Surrogate-model predictions

Task: estimate the surrogate r²SCAN+rVV10 result for cubic Cu3Au(100) on top of tetragonal TiH2(101).
Answer: work of separation 2.57 J/m²

Q: What does surrogate r²SCAN+rVV10 give for P21/c MoO2(100) on P6422 TaSi2(0001)?
A: The work of separation is 2.23 J/m².

Task: estimate the surrogate r²SCAN+rVV10 result for Cmcm NiB(110) on I-42d MgGeAs2(001) (remark: this method failed a lab check: work of separation).
Answer: work of separation 2.05 J/m²

Task: estimate the surrogate r²SCAN+rVV10 result for Fm-3m Ag(100) on R3m MoS2(0001) (remark: this method failed a lab check: work of separation).
Answer: work of separation 0.8 J/m²